{"compound": "junction between Ge₀.₁₂₅Si₀.₈₇₅ and Ge on a (001) Si₀.₅Ge₀.₅ substrate", "method": "ML-HSE06 with spin–orbit coupling", "estimated band gap E_g of Ge [eV]": 0.67}